Machine-learning estimates, not calculations

{"formula": "Pm-3m LaMg(111) on I4/mcm Zr2Si(001)", "xc": "ML-predicted r2SCAN+rVV10", "ideal work of separation (W_sep) [J/m^2]": 2.4}
{"formula": "TiIr3(111) [Pm-3m]/Ta(100) [Im-3m]", "xc": "ML-predicted r2SCAN+rVV10", "ideal work of separation (W_sep) [J/m^2]": 5.2}
{"formula": "TaGe2(10-10) [P6_222]/Mo3Al2C(110) [P4_132]", "xc": "ML-predicted r2SCAN+rVV10", "ideal work of separation (W_sep) [J/m^2]": 3.7}
{"formula": "TiSi2(021) [Cmcm]/NbIr3(110) [Pm-3m]", "xc": "ML-predicted r2SCAN+rVV10", "ideal work of separation (W_sep) [J/m^2]": 5.4}
{"formula": "TaAs2(10-1) [C2/m]/Pr2O2S(0001) [P-3m1]", "xc": "ML-predicted r2SCAN+rVV10", "remark": "this method failed a lab check: work of separation", "ideal work of separation (W_sep) [J/m^2]": 0.8}
{"formula": "TiB(210) [Pnma]/TaO2(110) [P4_2/mnm]", "xc": "ML-predicted r2SCAN+rVV10", "ideal work of separation (W_sep) [J/m^2]": 2.3}
{"formula": "I4/mmm HfH2(101) on P-6m2 NbN(10-10)", "xc": "ML-predicted r2SCAN+rVV10", "ideal work of separation (W_sep) [J/m^2]": 3.4}
{"formula": "Pm-3m RuAl(110) on P63/mmc MgMoN2(10-10)", "xc": "ML-predicted r2SCAN+rVV10", "remark": "this method failed a lab check: work of separation", "ideal work of separation (W_sep) [J/m^2]": 2.2}
{"formula": "Fd-3m LiGa(110) on Fd-3m HfW2(110)", "xc": "ML-predicted r2SCAN+rVV10", "ideal work of separation (W_sep) [J/m^2]": 3.2}
{"formula": "Ti6Ge5(010) [Ibam]/LaZn(100) [Pm-3m]", "xc": "ML-predicted r2SCAN+rVV10", "ideal work of separation (W_sep) [J/m^2]": 2.7}
{"formula": "SrTl(111) [Pm-3m]/SrF2(110) [Fm-3m]", "xc": "ML-predicted r2SCAN+rVV10", "remark": "this method failed a lab check: work of separation", "ideal work of separation (W_sep) [J/m^2]": 0.6}
{"formula": "I4/mmm ZrAl3(001) on Fm-3m HfN(100)", "xc": "ML-predicted r2SCAN+rVV10", "ideal work of separation (W_sep) [J/m^2]": 2.1}